The numbers that follow are not calculations or measurements: all are machine-learned estimates of what the specified method would give. Some random noise has been added.

For the (Mo_i–B_i) defect complex in cuprite (cuprous oxide), the surrogate HSE pairing energy (neutral defects, energy cost of separating the pair) is 2.3 eV.
The entry for the Mo_i-Sc_Ge associate in tetragonal GeO2 records the surrogate HSE binding energy (neutral defects, energy cost of separating the pair) as 3.8 eV.
In surrogate HSE, the binding energy Eb (neutral pair from neutral constituents, energy cost of separating the pair) associated with a pair made of vanadium incorporated on the germanium sublattice and silver in an interstitial position in zinc-blende Si0.5Ge0.5 (an ordered alloy) is about 1.90 eV.
Estimated relaxed work of adhesion for a film of Ta (110) on TiN (001) (rock salt structure) with F at an areal density of 11.2 nm^-2 at the interface (remark: this method has passed no lab check, and failed one on pairs that react) (surrogate r²SCAN+rVV10): about 1.3 J/m^2.
In this work, the relaxed separation energy per unit area for the Pt (111)/LaInO3 (001) (orthorhombic perovskite structure) junction incorporating Zr at a coverage of 1/3 ML (remark: this method failed a lab check: a work of adhesion's change between two substrates) at the surrogate r²SCAN+rVV10 level is about 2.8 J/m^2.
Surrogate HSE | P on O's site next to interstitial O in Cu2O (Pn-3m) | binding energy (positive if they attract) (between neutral defects) | 0.45 eV
